Values estimated by a neural network for possibly hypothetical materials (not calculations).

[ML-r2SCAN] amorphous Ca-Zr-Ti (19 at.% Zr and 16 at.% Ti, balance Ca) (remark: a learned potential made the glass): formation energy = 0.2 eV/atom
[ML-r2SCAN+rVV10] amorphous Si0.333C0.431N0.235:H (49 at.% H, density 2.217 g/cm³) (remark: a learned potential made the glass): formation energy = -0.2 eV/atom
[ML-r2SCAN+rVV10] melt-quenched amorphous silicon magnesium aluminum zirconium oxynitride (Mg/(Si+Mg+Al+Zr) = 0.16, Al/(Si+Mg+Al+Zr) = 0.13, Zr/(Si+Mg+Al+Zr) = 0.11, N/(N+O) = 0.18) (remark: a learned potential made the glass): formation energy = -2.7 eV/atom
[ML-r2SCAN] amorphous Co-Fe-Si-Sc (32 at.% Fe, 18 at.% Si and 15 at.% Sc, balance Co) (remark: a learned potential made the glass): formation energy = -0.2 eV/atom
[ML-r2SCAN+rVV10] amorphous Zr-As-P-Se (30 at.% As, 14 at.% P and 5 at.% Se, balance Zr) (remark: a learned potential made the glass): formation energy = -1.1 eV/atom
[ML-r2SCAN+rVV10] amorphous Zr42Hf38La20 oxynitride with 43% N (remark: a learned potential made the glass): formation energy = -2.8 eV/atom
[ML-r2SCAN+rVV10] amorphous tellurium lanthanum oxide (La/(Te+La) = 0.45) (remark: a learned potential made the glass): formation energy = -2.3 eV/atom
[ML-r2SCAN+rVV10] amorphous Hf-Si-O (cation ratio Hf:Si = 96:4) (remark: a learned potential made the glass): formation energy = -3.7 eV/atom
[ML-r2SCAN+rVV10] amorphous yttrium aluminum tantalum oxide (Al/(Y+Al+Ta) = 0.33, Ta/(Y+Al+Ta) = 0.21) (remark: a learned potential made the glass): formation energy = -3.5 eV/atom
[ML-r2SCAN+rVV10] amorphous Zn70Sb22Si8 oxide (remark: a learned potential made the glass): formation energy = -1.7 eV/atom
[ML-r2SCAN+rVV10] amorphous Se-In-Ag (37 at.% In and 10 at.% Ag, balance Se) (remark: a learned potential made the glass): formation energy = -0.5 eV/atom
[ML-r2SCAN+rVV10] amorphous zinc germanium tin indium oxide (Ge/(Zn+Ge+Sn+In) = 0.32, Sn/(Zn+Ge+Sn+In) = 0.12, In/(Zn+Ge+Sn+In) = 0.11) (remark: a learned potential made the glass): formation energy = -1.7 eV/atom